Rough figures, taken from calculations and perturbed at random

AlN, nitrogen self-interstitial next to a germanium atom occupying an aluminum lattice site (Nᵢ–Ge_Al) by approximate HSE06 (remark: the host may rearrange around Ge_Al–N_i(-4); Ge_Al–N_i(-4) may not be converged) → pairing energy ((Ge_Al–Nᵢ) (q = -4) formed from Ge_Al (q = -1) + Nᵢ (q = -3), > 0 is attractive) 0.74 eV
monoclinic Ga₂O₃, silicon atom occupying a gallium lattice site next to a chlorine atom occupying an oxygen lattice site (Si_Ga–Cl_O) by approximate HSE06 → pairing energy (neutral defects, > 0 is attractive) -1.26 eV
MoS2 (P63/mmc), Br migration by the interstitial mechanism, bulk 2H, charge -1 by approximate HSE06 (remark: r2SCAN's barrier changed by -0.31 eV from the smaller supercell to the larger, so it may not be converged in the cell's size) → E_mig within the (0 0 1) plane 0.98 eV
Si, arsenic–vacancy pair (V_Si–As_Si) by approximate HSE06 → pairing energy ((As_Si–V_Si) (q = +1) formed from As_Si (q = +1) + V_Si (q = 0), > 0 is attractive) 1.03 eV
monoclinic HfO₂ (P2₁/c), strontium atom occupying a hafnium lattice site next to an indium atom occupying a hafnium lattice site (Sr_Hf–In_Hf) by approximate HSE06 (remark: the host may rearrange around In_Hf–Sr_Hf(-1)) → transition level (3−/−) above E_v 1.48 eV
4H-SiC, titanium atom occupying a silicon lattice site next to a scandium atom occupying a silicon lattice site (Ti_Si–Sc_Si) by approximate HSE06 → pairing energy (neutral defects, > 0 is attractive) 0.51 eV
cubic Y₂O₃ (Ia3̄), germanium atom occupying an yttrium lattice site next to an aluminum atom occupying an yttrium lattice site (Ge_Y–Al_Y) by approximate HSE06 (remark: the host may rearrange around Al_Y–Ge_Y(+3)) → pairing energy (Fermi level at the host's own trapped hole's level, > 0 is attractive) 0.65 eV
TiO₂ (I4₁/amd), helium diffusing interstitially, anatase, net charge 0 by approximate HSE06 → migration barrier in all three dimensions 0.17 eV